Estimates, from a fitted model

# ML-estimated bandgap [electron volts]; ML-estimated ion-clamped dielectric constant
In₄Te₄Sb: 0.77 10.8
Er₂HfTe₅: 0.29 12.1
Cs2MgSiO4: 6.05 2.75
LiLaGeS₄: 3.18 5.6
ZnSO₃·H₂O: 5.98 2.76
Cs2RbInCl6: 4.88 2.62
ErYW₂O₉: 3.95 4.30
La0.96Eu0.04VO3: 1.09 5.4
KLu7Se11: 1.92 6.2
NaNdPdO₄: 1.65 5.1
GaSb0.72P0.28: 0.97 12.9
TlInP₂O₆ (P1̄): 3.98 3.20
K₃Ca₂O₆: 4.36 2.73
HfS0.4O1.6: 4.34 5.1
LiAg₅S₃: 1.30 7.3
K₃Co₃Cu₄Ag₄O₁₂: 1.08 5.6